README: all listed values are machine-learned estimates of what the stated method would give and should not be cited as calculations or measurements. Some random noise has been added.

The work of separation after relaxation for Al(001)/Mo2C(110) (ζ-Fe2N type) with a sheet density of 4.2e14 sulfur atoms per cm² between film and substrate (remark: not checked against measurements), according to ML-r²SCAN, is 1.2 J/m².
Within ML-r²SCAN, the interface segregation energy (referenced to the dopant inside the semiconductor, negative if the best interface site attracts it) for Mo3Ge on Si(100) with substitutional gallium on the Si site at the interface (remark: an idealized interface) comes to -1.01 eV.
The segregation energy (best interface site versus semiconductor bulk, negative values favour pile-up) obtained with ML-r²SCAN for aluminum substituting for Si at the boundary between Si(100) and a film of AuCu3 (remark: an idealized interface) is about -1.04 eV.
Our ML-r²SCAN estimate of the relaxed work of separation (cost per unit area of detaching the film, with the impurity on the more favourable face) for K(110) bonded to Hf-terminated HfB2(0001) (aluminium diboride type) with 7.2e14 atoms/cm² of oxygen in between (remark: not checked against measurements) is 0.9 J/m².
The entry for the Be_{Ge}–In_{Ge} pair in zinc-blende SiGe (compositionally ordered alloy) records the ML-HSE06 binding energy (positive if they attract) (between neutral defects) as 0.48 eV.
For a system consisting of O_i-Zn_i in CaF2 (Fm-3m, cubic), the ML-HSE06 binding energy of the complex for neutral pair from neutral constituents (positive means attraction) is 6.05 eV.
Our ML-HSE06 estimate of the pairing energy for neutral pair from neutral constituents (energy released on pairing) for hafnium at a substitutional site paired with cobalt at a substitutional site (Hf$_{\mathrm{Ge}}$–Co$_{\mathrm{Ge}}$) in α-germanium is 1.4 eV.
What does ML-r²SCAN give for the segregation energy (minimum dopant energy over interface sites minus its energy within the semiconductor) of boron occupying one Si site at the junction of ScPd2Ga (relaxed from COD 1523491) and Si(100) (remark: an idealized interface)? -0.88 eV.
